Surrogate-model predictions

According to surrogate HSE06, a N–Mn defect pair (N_{O}–Mn_{Hf}) in monoclinic HfO2 (remark: shallow levels aren't counted) has a trap level E_t − E_v (-3/-4) of 5.46 eV.